Surrogate-model predictions

Nb$_5$N$_6$ (10$\bar{1}$2)/Ti$_3$Ge (110) interface
functional: ML-r2SCAN+rVV10
work of separation per unit area: 4.1 J/m²

FeAs$_2$ (010)/BiAlO$_3$ (11$\bar{2}$0) interface
functional: ML-r2SCAN+rVV10
work of separation per unit area: 1.2 J/m²

Au (111)/K$_3$Bi (0001) interface
functional: ML-r2SCAN+rVV10
remark: this method failed a lab check: work of separation
work of separation per unit area: 1 J/m²

TaAs (101)/BAs (111)A interface
functional: ML-r2SCAN+rVV10
remark: this method failed a lab check: work of separation
work of separation per unit area: 2.4 J/m²

BiInO$_3$ (010)/MgAl$_2$O$_4$ (110) interface
functional: ML-r2SCAN+rVV10
work of separation per unit area: 2.3 J/m²

InGaN$_2$ (100) [wurtzite (11-20)]/CaZn$_2$P$_2$ (10$\bar{1}$1) interface
functional: ML-r2SCAN+rVV10
work of separation per unit area: 1.5 J/m²

F-43m GaP(100) on Pm-3m SrTiO3(100)
functional: ML-r2SCAN+rVV10
work of separation per unit area: 1.4 J/m²

TmAu (100)/NbC (100) interface
functional: ML-r2SCAN+rVV10
work of separation per unit area: 2.7 J/m²

CaS (100)/SrZn$_2$As$_2$ (10$\bar{1}$1) interface
functional: ML-r2SCAN+rVV10
work of separation per unit area: 0.9 J/m²

LaGa$_2$ (0001)/Hf (0001) interface
functional: ML-r2SCAN+rVV10
work of separation per unit area: 3.5 J/m²

Rh$_2$P (111)/Ti$_5$Al$_2$C$_3$ (0001) interface
functional: ML-r2SCAN+rVV10
work of separation per unit area: 4.6 J/m²

TbMg (110)/YIr$_2$ (110) interface
functional: ML-r2SCAN+rVV10
work of separation per unit area: 3.5 J/m²

Pm-3n Cr3Si(100) on P-6m2 GaSe(0001)
functional: ML-r2SCAN+rVV10
remark: this method failed a lab check: work of separation
work of separation per unit area: 1.3 J/m²

W (110)/NiGe (111)
functional: ML-r2SCAN+rVV10
remark: this method has passed no lab check, and failed one on pairs that react
interface separation energy: 4.2 J/m²

Hf$_2$S (0001)/Ti$_3$Al (0001) interface
functional: ML-r2SCAN+rVV10
work of separation per unit area: 4 J/m²

NiTe$_2$ (0001)/LiZn (111) interface
functional: ML-r2SCAN+rVV10
work of separation per unit area: 0.9 J/m²

LaSe (100)/KCuO$_2$ (010) interface
functional: ML-r2SCAN+rVV10
remark: this method failed a lab check: work of separation
work of separation per unit area: 2.5 J/m²

Pm-3m TlCl(100) on Cmcm InI(010)
functional: ML-r2SCAN+rVV10
work of separation per unit area: 0.2 J/m²

I41/amd MoB(001) on P63cm YInO3(10-10)
functional: ML-r2SCAN+rVV10
remark: this method failed a lab check: work of separation
work of separation per unit area: 1.6 J/m²

R32 Ni3Se2(01-12) on P4/mmm CoPt(101)
functional: ML-r2SCAN+rVV10
work of separation per unit area: 1.8 J/m²

P21/c MoO2(10-1) on P63/mmc Tc(0001)
functional: ML-r2SCAN+rVV10
work of separation per unit area: 3.3 J/m²

TiPtGe (110)/Cu$_2$CdGeSe$_4$ (103) interface
functional: ML-r2SCAN+rVV10
work of separation per unit area: 1.8 J/m²

CaAg (010)/hexagonal NbN (10$\bar{1}$1) interface
functional: ML-r2SCAN+rVV10
work of separation per unit area: 1.8 J/m²

P6/mmm BaAg5(0001) on R-3c Fe2O3(0001)
functional: ML-r2SCAN+rVV10
remark: this method failed a lab check: work of separation
work of separation per unit area: 2.1 J/m²